Estimated by a model fitted to DFT

Task: estimate the ML-predicted HSE06 result for a substitutional phosphorus impurity at the silicon site neighboring a substitutional arsenic impurity at the carbon site in 4H-SiC (P6_3mc).
Answer: complex binding energy (isolated defects minus complex) for As(C) (q = +1) + P(Si) (q = +1) -> (As(C)–P(Si)) (q = +2) -0.42 eV

Task: estimate the estimated HSE06 result for Ga on B's site next to O on N's site in BN (F-43m) (remark: shallow levels aren't counted).
Answer: (+/0) level relative to the valence band maximum 4.15 eV

Q: What does ML-predicted HSE06 give for iron at an interstitial site neighboring a substitutional tantalum impurity at the gallium site in wurtzite GaN (P6_3mc)?
A: The complex binding energy (isolated defects minus complex) for Ta(Ga) (q = 0) + Fe(i) (q = 0) -> (Ta(Ga)–Fe(i)) (q = 0) is 0.65 eV.

Task: estimate the ML-HSE06 result for chromium at an interstitial site neighboring a missing oxygen atom in baddeleyite-type HfO2 (remark: shallow levels aren't counted).
Answer: (2+/+) level relative to the valence band maximum 3.43 eV

Q: What does ML-estimated HSE06 give for vanadium at an interstitial site neighboring a substitutional hafnium impurity at the gallium site in zinc-blende GaAs (remark: shallow levels aren't counted)?
A: The (+/0) level relative to the valence band maximum is 1.23 eV.

Q: What does ML-r2SCAN give for Cr(i) diffusion in wurtzite AlN (P6_3mc) (doubly positive)?
A: The migration barrier is 2.36 eV.

Task: estimate the estimated HSE06 result for phosphorus on a lattice site neighboring carbon on a lattice site in c-Si.
Answer: complex binding energy (isolated defects minus complex) for C(Si) (q = 0) + P(Si) (q = +1) -> (C(Si)–P(Si)) (q = +1) -0.57 eV

Task: estimate the ML-HSE06 result for Ti on Mo's site next to W on Mo's site in 2H-MoS2 (P63/mmc).
Answer: complex binding energy (isolated defects minus complex) for neutral pair from neutral constituents -0.13 eV